formula  space group  method  result
Te4V3  R-3, No. 148  ML-DFT-HSE06  predicted bandgap energy 0.00 eV
CaO6Pd2Pt  Cmmm, No. 65  ML-r²SCAN, quasi-harmonic to first order  r²SCAN orientation-averaged coefficient of linear thermal expansion at 300 K 6.0 ppm/°C